Properties predicted by machine learning for real and hypothetical materials (not calculations)

ML-r²SCAN+U run on MnTiV₄O₁₄ (R-3, No. 148) (remark: without LO-TO splitting) finished: highest Γ-point phonon frequency = 1043 cm⁻¹
ML-r²SCAN+rVV10 run on MgZn₃Ga₂ (011) surface (Immm, No. 71) finished: work function φ = 4.13 eV
ML-r²SCAN with HSE06 band edges run on AgCd₂GaS₄ (I-42m, No. 121), Cr substitutional on Cd, growth conditions giving the lowest defect formation energy (remark: further charges may be stable) finished: defect formation energy with E_F halfway between the VBM and CBM = 1.09 eV
ML-HSE06 with spin–orbit coupling run on Al₀.₉₃₇₅Ga₀.₀₆₂₅As₀.₃₁₂₅P₀.₆₈₇₅–AlAs₁₋ₓPₓ (x = 0.3125) heterointerface, pseudomorphic on GaAs(110) (remark: this method failed a lab check) finished: valence band step from the second layer to the first layer = -0.08 eV
ML-DFT-r2SCAN run on crystalline HfZrC2 on amorphous SiO2 (remark: a learned potential made the glass; this method failed a lab check) finished: effective workfunction Φ_eff = 4.32 eV
ML-DFT-r2SCAN run on rubidium perrhenate (RbReO₄) (I4₁/a, No. 88) finished: predicted electronic band gap = 4.78 eV
ML-r²SCAN+rVV10 run on Mn4Zn3Bi12Te11Au4 (R3m) finished: ΔE_f = -0.21 eV per atom
ML-DFT-HSE06 run on K₃TcO(CO₃)(O₂)₂ (Cm, No. 8) finished: electronic contribution to the dielectric constant = 2.47
ML-r²SCAN+rVV10 run on tin(IV) selenide (SnSe₂) (Ibam, No. 72), neutral Se monovacancy, Se-rich finished: formation energy E_f = 1.18 eV
ML-DFT-HSE06 run on Pb₃S₄Ge₂ (Pmn2₁, No. 31) finished: electronic contribution to the dielectric constant = 11.2
ML-r²SCAN+rVV10 with HSE06 band edges run on Nb₅N₆(0001) [P6₃/mcm]/Ga₂O₃(0001) [R-3c] Schottky contact (remark: this method failed a lab check) finished: n-SBH = 0.42 eV
ML-DFT-HSE06 run on HgBe2Se3 (Fdd2), interstitial Hg (remark: further charges may be stable) finished: (-/0) charge transition level above the VBM = 2.29 eV
ML-r²SCAN+rVV10 with HSE06 band edges run on TiN(001) coating on MgWO₄(010) (wolframite type) finished: n-SBH = 0.25 eV
ML-r²SCAN+rVV10 with HSE06 band edges run on ML GeS supported on HfSiS (remark: this method failed a lab check) finished: n-SBH = 1.54 eV
ML-r²SCAN+rVV10 run on glassy Ca₃₉.₅Sr₁₀.₅O₅₀ (remark: a learned potential made the glass) finished: formation energy per atom = -2.90 eV per atom
ML-DFT-r2SCAN run on Zn6InCo3Sb2 (Cmmm) finished: G = 41.3 GPa
ML-DFT-PBEsol run on NaIr₂ (Imm2, No. 44) finished: bulk resistivity at room temperature = 16.9 uOhm cm
ML-r²SCAN+rVV10 run on ML GaS supported on Pt(110) finished: unrelaxed work of separation W_sep = 1.27 J/m2
ML-r²SCAN+rVV10 with HSE06 band edges run on Bi(0001) coating on MoO₃(100) (molybdite type) finished: n-SBH = 0.43 eV
ML-r²SCAN+U run on Tl₂MnGeCl₆ (R-3, No. 148) finished: ΔE_f = -1.23 eV per atom
ML-DFT-r2SCAN run on Ag₂LaAlS₄ (I-4, No. 82) finished: r2SCAN-BTE orientationally averaged lattice thermal conductivity at room temperature in the isotopically pure limit = 0.49 W m-1 K-1
ML-r²SCAN+U run on Sr₃MnGe₂O₈ (P-1, No. 2) finished: G = 41.7 GPa
ML-RPBE run on SrGaO (001) surface (P4/nmm, No. 129) finished: E_ads of CO (RPBE) = -0.34 eV
an ML model of the study of adsorption in HSE06+D4 (starting from r²SCAN's structures) run on Cu₃Pt (001) surface (I4/mmm, No. 139) finished: E_ads of CO (HSE06+D4) = -1.55 eV